* Ag8ZnGa4 (C2/m): ML-r²SCAN T_vis of a 10 nm film 24.0 %
* Au₂In (Fddd, No. 70): ML-r²SCAN T_vis of a 10 nm film 24.2 %